Calculated results with some random noise added

Crystal	Space group	System	Theory	Acceptor level (0/-) above E_v [eV]
monoclinic HfO2	P21/c	Ca on Hf's site next to W on Hf's site	approximate HSE06	3.41